Estimated by a model fitted to DFT

{"formula": "Ac(110) [Fm-3m] on a Mg2GeO4(110) [Fd-3m] substrate", "xc": "surrogate r2SCAN+rVV10", "remark": "this method failed a lab check: work of separation", "work of separation [J/m²]": 2.79}
{"formula": "NbSe3(001) [P21/m] on a CoAl(110) [Pm-3m] substrate", "xc": "surrogate r2SCAN+rVV10", "work of separation [J/m²]": 1.69}